Estimated by a model fitted to DFT

Calculations on Be at a site normally held by Si as a nearest neighbour of an extra Li atom between lattice sites in β-Si3N4 with ML-predicted HSE06 (remark: shallow levels aren't counted) yield a position of the 0/-1 level above the VBM of 0.63 eV.
With ML-estimated HSE06, we obtain for C on Zr's site next to P on O's site in monoclinic ZrO2 (remark: shallow levels aren't counted) a +3/-1 ionization level above the VBM of 2.88 eV.
Calculations on the Si_Hf-C_i complex in m-HfO2 with ML-estimated HSE06 (remark: shallow levels aren't counted) yield a transition level above valence band (+4/+2) of 2.6 eV.
With estimated HSE06, we obtain for Zr on Hf's site next to a vacancy of O in hafnon (HfSiO4) (remark: shallow levels aren't counted) a E(0/-1) − E_VBM of 5.73 eV.
With estimated HSE06, we obtain for As on the C sublattice as a nearest neighbour of F on the C sublattice in 4H-SiC (remark: shallow levels aren't counted) a (+1/0) level measured from the valence band maximum of 2.48 eV.
With surrogate HSE06, we obtain for the Na_Al-Zr_Al complex in α-Al2O3 (remark: shallow levels aren't counted) a 0/-1 charge-state transition energy above the VBM of 1.14 eV.
Calculations on a nearest-neighbor pair of a vacant In site and C in place of one In atom in bixbyite In2O3 with surrogate HSE06 (remark: shallow levels aren't counted) yield a transition level above valence band (+2/+1) of 0.75 eV.
Calculations on the 1NN complex of Na occupying one Al site with the Zn-on-Al substitution in wurtzite AlN with ML-predicted HSE06 (remark: shallow levels aren't counted) yield a +1/0 charge-state transition energy above the VBM of 0.39 eV.
With estimated HSE06, we obtain for Sc replacing a W atom beside substitutional Re on the W sublattice in bulk 2H-WS2 (remark: shallow levels aren't counted) a ε(0/-1) − E_V of 0.15 eV.
With surrogate HSE06, we obtain for Ta on the Zr sublattice as a nearest neighbour of one W atom in place of a host Hf atom in Hf0.5Zr0.5O2 in hafnia's polar orthorhombic form, with Hf and Zr in alternate (001) planes (remark: shallow levels aren't counted) a transition level above valence band (+1/0) of 4.57 eV.
With estimated HSE06, we obtain for the V_Ga defect next to the Ga monovacancy in wurtzite GaN (remark: shallow levels aren't counted) a -3/-4 charge-state transition energy above the VBM of 2.67 eV.
With ML-HSE06, we obtain for Ag at a site normally held by Ga in the first coordination shell of N at a site normally held by O in β-Ga2O3 (remark: shallow levels aren't counted) a ε(-2/-3) above the valence band maximum of 3.56 eV.
With ML-predicted HSE06, we obtain for iodine on the arsenic site paired with silicon in place of one gallium atom in zinc-blende GaAs (remark: shallow levels aren't counted) a E(+3/+1) − E_VBM of 0.74 eV.
Calculations on S on the O sublattice in the first coordination shell of Ga substituting for Ge in rutile GeO2 with surrogate HSE06 (remark: shallow levels aren't counted) yield a ε(+5/+3) referenced to the valence band edge of 0.29 eV.
With estimated HSE06, we obtain for substitutional Ni on the In site adjacent to substitutional Zn on the Ga site in In0.5Ga0.5As, with In and Ga in alternate (001) planes (the real alloy is mostly random) (remark: shallow levels aren't counted) a transition level above valence band (-1/-2) of 0.42 eV.
Calculations on interstitial Co next to interstitial Ni in SiGe, ordered as zinc blende (the real alloy is random) with ML-predicted HSE06 (remark: shallow levels aren't counted) yield an energy of the +1/0 transition above the valence band top of 0.95 eV.
Calculations on interstitial Cl next to interstitial Cr in h-BN with estimated HSE06 (remark: shallow levels aren't counted) yield a ε(+2/+1) − E_V of 1.26 eV.
Calculations on a complex of Fe on the Ga site and an extra, interstitial Co atom in zinc-blende GaP (space group F-43m) with ML-estimated HSE06 (remark: shallow levels aren't counted) yield a transition level above valence band (0/-1) of 2.13 eV.
With surrogate HSE06, we obtain for carbon on the silicon site paired with substitutional sodium on the silicon sublattice in α-quartz SiO2 (remark: shallow levels aren't counted) a -2/-3 charge-state transition energy above the VBM of 4.25 eV.
Calculations on a complex of a single Cu interstitial and the Li interstitial at nearest-neighbour separation in Si-I with estimated HSE06 (remark: shallow levels aren't counted) yield a ε(+2/+1) referenced to the valence band edge of 0.6 eV.
With estimated HSE06, we obtain for an extra Co atom between lattice sites adjacent to an extra O atom between lattice sites in bixbyite Y2O3 (remark: shallow levels aren't counted) a ε(-2/-3) referenced to the valence band edge of 5.64 eV.
Calculations on a complex of a Ge atom occupying a Mo site and Ge at a Mo site in 2H-MoS2 (space group P63/mmc) with ML-predicted HSE06 (remark: shallow levels aren't counted) yield a transition level above valence band (0/-1) of 0.12 eV.
Calculations on the Mo_La-Mo_La pair in hexagonal La2O3 (space group P-3m1) with ML-estimated HSE06 (remark: shallow levels aren't counted) yield a position of the +1/0 level above the VBM of 3.75 eV.
With surrogate HSE06, we obtain for a tungsten atom occupying a lanthanum site beside titanium replacing a lanthanum atom in rhombohedral LaAlO3 (remark: shallow levels aren't counted) a thermodynamic charge transition level (+3/+2) from the valence band of 2.87 eV.